CoSc$_{6}$N$_{4}$ [I4/mmm, No. 139], (101) facet
functional: ML-GGA-PBEsol
surface energy σ: 1.75 J m⁻²

ThAgZn [P63/mmc], Ag and Zn on each other's sites, charge: 0
functional: ML-r²SCAN
ΔE for site exchange of a nearby atom pair: 0.01 eV

Ta$_{9}$SiGeW$_{9}$ [C2/m, No. 12]
functional: ML-r²SCAN
formation energy from the elements: -0.14 eV per atom

Co$_{6}$NiPd [Fm-3m, No. 225]
functional: ML-r²SCAN
shear elastic modulus: 85 GPa

gallium antimonide/In$_{0.625}$Ga$_{0.375}$As$_{0.9375}$P$_{0.0625}$ grown on In$_{0.1875}$Ga$_{0.8125}$Sb(001)
functional: ML-HSE06 + SOC
remark: this method failed a lab check
valence band step from In$_{0.625}$Ga$_{0.375}$As$_{0.9375}$P$_{0.0625}$ to GaSb: 0.38 eV

thallium(0001) on a ZrO2-terminated barium zirconate (001) substrate
functional: ML-r2SCAN+rVV10 with HSE06 band edges
barrier height Φ$_{Bn}$: 1.48 eV

MgC$_{4}$O$_{2}$H$_{4}$Cl$_{2}$ [C2/m, No. 12]
functional: ML-r2SCAN and r2SCAN+rVV10
electronic dielectric constant: 2.73

amorphous Ni84Sr16 oxide
functional: ML-r2SCAN+rVV10
remark: a learned potential made the glass
formation energy per atom: -1.59 eV per atom